However they are worded, all statements below give machine-learned estimates of the named method's results, not calculations or measurements. Some random noise has been added.

For the nearest-neighbour configuration of substitutional F on the S site and the Br_S substitutional defect in monolayer WS2, the neutral complex binding energy at the ML-estimated HSE06 level of theory is 1.4 eV.
If you need the interfacial dopant segregation energy for substitutional Zn at the CrGe (FeSi type)/Si(111) interface (remark: an idealized interface), ML-estimated r2SCAN gives -1.91 eV.
Entry for the product of an added S atom on top of the layer falling into the Mo vacancy in monolayer MoSe2: ML-estimated HSE06 association energy (energy released on pairing, with all species neutral) = 1.9 eV.
ML-estimated HSE06 binding energy (separated minus paired, all defects neutral) for Hf at an interstitial site in the first coordination shell of C substituting for As in GaAs (F-43m): about 1.78 eV.
Next is the Sc-on-Si substitution next to substitutional Sr on the Ge site in SiGe, ordered as zinc blende (the real alloy is random), where ML-estimated HSE06 puts the pair stabilization energy (energy saved by combining two neutral defects into a neutral complex) at about 2.56 eV.
We report the ML-estimated HSE06 binding energy (neutral pair relative to its separate neutral parts, positive if bound) for vanadium at an interstitial site with one Na atom in place of a host Ge atom as its nearest neighbour in Ge (Fd-3m) as 2.50 eV.
The work of separation after relaxation for Mo(110) bonded to rock salt-type TiN(110) with Cl impurities at 9.2e14 cm⁻² in between (remark: not checked against measurements), according to ML-estimated r2SCAN, is 1.07 J/m².
